Surrogate-model predictions

## 4H-silicon carbide [P6₃mc, no. 186], phosphorus–scandium complex (P_Si–Sc_C)
ML-predicted hybrid DFT (HSE06) results
complex binding energy (positive = bound) for P_Si• + Sc_C× -> (P_Si–Sc_C)•: 1.11 eV

## HZO (HfZrO₄) [Pc, no. 7], boron–gallium complex (B_Zr–Ga_Hf), atomically ordered alloy
surrogate hybrid DFT (HSE06) results
complex binding energy (positive = bound) for neutral pair from neutral constituents: 1.09 eV

## HfO2 [Pca21], N on O's site next to Nb on Hf's site
ML-predicted hybrid DFT (HSE06) results
complex binding energy (positive = bound) for N_O′ + Nb_Hf′ -> (N_O–Nb_Hf)′′: -0.1 eV

## corundum (aluminum oxide), iron–lithium complex (Fe_Al–Li_Al)
ML-predicted hybrid DFT (HSE06) results
complex binding energy (positive = bound) for Fe_Al• + Li_Al• -> (Fe_Al–Li_Al)••: 0.37 eV

## zirconium orthosilicate (ZrSiO₄) [I4₁/amd, no. 141], carbon–germanium complex (C_O–Ge_Si)
ML-hybrid DFT (HSE06) results
complex binding energy (positive = bound) for C_O•••••• + Ge_Si× -> (C_O–Ge_Si)••••••: 0.31 eV

## rutile (titania), beryllium–strontium complex (Be_Ti–Sr_Ti)
estimated hybrid DFT (HSE06) results
complex binding energy (positive = bound) for Be_Ti′′ + Sr_Ti′′ -> (Be_Ti–Sr_Ti)′′′′: 0.19 eV

## tetragonal SrTiO3 [I4/mcm], Ti on Sr's site next to interstitial Co
estimated hybrid DFT (HSE06) results
remark: shallow levels aren't counted
(+5/+4) defect level below the bottom of the conduction band: 2.39 eV

## monoclinic ZrO2 [P21/c], Be on Zr's site next to N on O's site
ML-estimated hybrid DFT (HSE06) results
remark: shallow levels aren't counted
(+5/+3) defect level above the top of the valence band: 0.99 eV

## wurtzite gallium(III) nitride [P6₃mc, no. 186], bromine–scandium complex (Br_N–Sc_Ga)
ML-estimated hybrid DFT (HSE06) results
remark: shallow levels aren't counted
(+2/0) defect level above the top of the valence band: 2.88 eV

## monoclinic gallium(III) oxide, silver–beryllium complex (Ag_Ga–Be_Ga)
ML-estimated hybrid DFT (HSE06) results
remark: shallow levels aren't counted
(0/-1) defect level below the bottom of the conduction band: 2.8 eV

## wurtzite AlN [P63mc], As on N's site next to C on N's site
ML-predicted hybrid DFT (HSE06) results
complex binding energy (positive = bound) for As_N× + C_N× -> (As_N–C_N)×: 0.74 eV

## diamond-cubic carbon, diffusion of carbon-site gold via carbon vacancies, q = +1
ML-estimated DFT (r2SCAN) results
migration barrier: 8.33 eV

## diamond cubic silicon [Fd3̄m, no. 227], bismuth–copper complex (Bi_Si–Cuᵢ)
surrogate hybrid DFT (HSE06) results
complex binding energy (positive = bound) for Bi_Si• + Cuᵢ• -> (Bi_Si–Cuᵢ)••: -0.39 eV

## alpha-germanium, indium–tellurium complex (In_Ge–Te_Ge)
ML-estimated hybrid DFT (HSE06) results
complex binding energy (positive = bound) for neutral pair from neutral constituents: 1.63 eV

## alpha-quartz SiO2 [P3221], P on O's site next to interstitial Na
ML-predicted hybrid DFT (HSE06) results
remark: shallow levels aren't counted
(+3/+2) defect level above the top of the valence band: 0.57 eV

## bixbyite indium(III) oxide, chlorine–iron complex (Clᵢ–Feᵢ)
surrogate hybrid DFT (HSE06) results
complex binding energy (positive = bound) for EF at midgap: -0.4 eV